Estimated by a model fitted to DFT

a tetragonal WSi2 (101)/hexagonal Ni3N (10-11) stack was studied in ML-predicted r2SCAN+rVV10, where its ideal work of separation (W_sep) equals 5.3 J m⁻².

Within ML-predicted r2SCAN+rVV10, a tetragonal Zr2Si (001)/L12 ThRh3 (100) stack is found to have an ideal work of separation (W_sep) of 6.1 J m⁻².

P6222 NbGe2(0001) on Pm-3m YbHg(100) was studied in ML-predicted r2SCAN+rVV10, where its ideal work of separation (W_sep) equals 2.4 J m⁻².

Within ML-predicted r2SCAN+rVV10, a fcc Co (111)/hexagonal LaSeF (0001) stack (remark: this method failed a lab check: work of separation) is found to have an ideal work of separation (W_sep) of 1 J m⁻².

Within ML-predicted r2SCAN+rVV10, a face-centered cubic Ni (111)/tetragonal InGaSb2 (001) [zincblende (100)] stack (remark: this method failed a lab check: work of separation) is found to have an ideal work of separation (W_sep) of 2.2 J m⁻².

Within ML-predicted r2SCAN+rVV10, Y(0001) on SrF2(111) (fluorite structure) (remark: this method failed a lab check: a work of adhesion's change between two substrates) is found to have a separation work of 0.7 J m⁻².

a hcp Tl (0001)/rhombohedral MoB2 (10-14) stack was studied in ML-predicted r2SCAN+rVV10, where its ideal work of separation (W_sep) equals 1.5 J m⁻².

a cubic MgAu (111)/bcc Nb (111) stack was studied in ML-predicted r2SCAN+rVV10, where its ideal work of separation (W_sep) equals 3.7 J m⁻².